Output of a DFT surrogate (not calculations).

Compound, Space group, Theory, Reflectance at a wavelength of 650 nm [%]
Ca2FeMgSc, "I4/mmm, no. 139", ML-r²SCAN, 60.7
MgInNi6Ru2, R-3m, ML-r²SCAN, 66.2
Ga4YZn3, "P4/mmm, no. 123", ML-r²SCAN, 64.9
CaCu4SrZn2, "P-6m2, no. 187", ML-r²SCAN, 74.1